# Approximate values from a learned model for materials that may not exist (not calculations)

crystal  theory  remark  Schottky barrier Φ$_n$ [eV]
MoSi$_2$(110)–single-layer WSe$_2$ interface  ML-r2SCAN+rVV10 with HSE06 band edges  this method failed a lab check  0.58
Ru(11$\bar{2}$0)–single-layer GaSe interface  ML-r2SCAN+rVV10 with HSE06 band edges  this method failed a lab check  1.04